# Predictions of a model fitted to DFT for materials that may not exist (not simulated directly)

Q: What does ML-r2SCAN give for Bi3W on amorphous ZrO2 (remark: a learned potential made the glass)?
A: The unrelaxed work of separation is 0.22 J m⁻².

Task: estimate the ML-HSE06 result for the (100) surface of PbSn2O4 (P42/mbc) (from the bulk band edges).
Answer: VBM depth below vacuum 5.14 eV